Learned estimates of DFT results for known or invented materials (not calculations):

Task: estimate the ML-r2SCANh result for PrNdBeMo3N8 [C2221].
Answer: static dielectric constant κ 24.0

Task: estimate the ML-r²SCAN result for PrCr2B6 [Immm] (remark: 4f levels left out).
Answer: predicted E_gap 0.00 eV

Task: estimate the ML-r2SCAN+rVV10 result for LiThTlGa3Se7 [P21].
Answer: predicted E_gap 2.01 eV

Q: What does ML-r2SCAN+D3 give for amorphous germanium-tellurium-selenium (23 at.% Ge, 59 at.% Te and 18 at.% Se) (remark: a learned potential made the glass)?
A: The formation energy is 0.01 eV per atom.

Q: What does ML-r²SCAN give for a neutral vacant O site (Va_O) in Mg7Ta7Tl2O24 [I4/mcm] (O-rich growth conditions)?
A: The ΔEf is 5.82 eV.

Q: What does ML-r2SCAN with HSE06 band edges give for Hf5Ga3 on Si(001), with segregated In (remark: this method failed a lab check)?
A: The barrier height ΦBn is 0.31 eV.

Q: What does ML-r2SCAN with HSE06 band edges give for Nb3Os on In2AsP(001) (remark: this method failed a lab check)?
A: The barrier height ΦBn is -0.03 eV.

Task: estimate the ML-r²SCAN result for a neutral Rh vacancy in Rh3C [Pnma] (Rh-rich).
Answer: ΔEf 1.10 eV

Task: estimate the ML-r2SCAN+rVV10 result for amorphous La94Ir6 oxide (remark: a learned potential made the glass).
Answer: formation energy -3.52 eV per atom

Task: estimate the ML-r²SCAN result for a neutral Ir vacancy in IrSbTe4 [P-3m1] (Ir-rich).
Answer: ΔEf 2.10 eV

Q: What does ML-r²SCAN give for Rh in dilute solid solution in fcc elemental silver?
A: The solution energy E_sol (elemental solute reference) is 0.75 eV.

Task: estimate the ML-r²SCAN result for MgV2N3(01-12) [R-3m].
Answer: electron work function 3.41 eV

Q: What does an ML model of the study of adsorption in HSE06+D4 (starting from r2SCAN's structures) give for the (001) surface of BeZnP4 [P43]?
A: The HSE06-D4 adsorption energy of CO is -0.86 eV.

Task: estimate the ML-r²SCAN result for the ZrNi2Ga/ZnO(10-10) contact.
Answer: interfacial energy σ -1.21 J m-2

Task: estimate the ML-HSE06+D3 result for nickel dibromide (NiBr2) [P-3m1].
Answer: E_f -0.73 eV per atom

Task: estimate the ML-r²SCAN result for Na3MoO3F3 [R3].
Answer: valence-band hole effective mass 17.1 mₑ

Q: What does ML-r2SCAN+U give for Ga/V site exchange in VGaO5 [Cm] (charge: 0)?
A: The formation energy of a close antisite pair is 1.20 eV.

Q: What does ML-r2SCAN+rVV10 give for the interface between Sb(0001) and CoO-terminated PtCoO2(01−11) (remark: this method failed a lab check)?
A: The W_sep is 1.25 J m-2.

Q: What does ML-r²SCAN give for Cr in dilute solid solution in alpha-tantalum metal?
A: The solution energy E_sol (elemental solute reference) is 0.47 eV.

Q: What does ML-r2SCAN+rVV10 give for amorphous germanium-antimony-selenium (35 at.% Ge, 31 at.% Sb and 34 at.% Se) (remark: a learned potential made the glass)?
A: The dens. is 5.30 g/cm³.

Q: What does ML-r²SCAN give for GeSiON2 [P21]?
A: The isotropic average of the lattice thermal conductivity tensor at 300 K without isotopic disorder (phonon Boltzmann equation, r2SCAN meta-GGA) is 52 W m-1 K-1.

Q: What does ML-r²SCAN give for amorphous Si69Al31 oxynitride with 40% N (remark: a learned potential made the glass)?
A: The predicted bandgap with tail states is 3.62 eV.

Q: What does ML-HSE give for Eu8HgPbF20 [I4]?
A: The predicted E_gap is 0.58 eV.

Task: estimate the ML-r2SCAN+rVV10 with HSE06 band edges result for the rhombohedral Sr3P2O8(0001)/orthorhombic Ca3SiO(100) heterointerface.
Answer: valence band step from Ca3SiO to Sr3P2O8 -5.40 eV

Q: What does ML-r2SCAN+rVV10 give for TaC2O6 [P-4]?
A: The valence-band hole effective mass is 3.8 mₑ.

Task: estimate the ML-r2SCAN+rVV10 result for Ag2GeSbTe4 [P2/m].
Answer: ωp 4.05 eV

Q: What does ML-r2SCAN+rVV10 with HSE06 band edges give for the rhombohedral Sb(0001)/orthorhombic YF3(010) contact (remark: this method failed a lab check)?
A: The barrier height ΦBn is 3.74 eV.

Q: What does ML-r²SCAN give for an amorphous SiO2–HfO2 dielectric stack incorporating a layer of Rb–Sr–O with cation fractions of 50% Rb and 50% Sr (remark: a learned potential made the glass; this method failed a lab check; the HfO2 is largely crystalline)?
A: The ΔVt is -1.766 V.

Task: estimate the ML-r²SCAN result for titanium containing dissolved nitrogen at 400 kelvin.
Answer: segregation free energy at grain boundaries (ΔF_seg) -0.10 eV

Task: estimate the ML-r²SCAN result for YMg2Ta3Mo5Pt [P-4m2].
Answer: E_f -0.14 eV per atom

Q: What does ML-r²SCAN give for CuPd2S4 [Fd-3m]?
A: The E_f is -0.32 eV per atom.

Q: What does ML-HSE give for Zn3Hg3As2Ir2Se8(001) [P-4m2] (from the bulk band edges)?
A: The ionization energy is 5.25 eV.